Surrogate-model predictions

Crystal & Case & Method & Pair binding energy at total charge +1 [eV] \\
\hline
wurtzite GaN & F on N's site next to Sn on Ga's site & ML-estimated HSE06 & 1.11 \\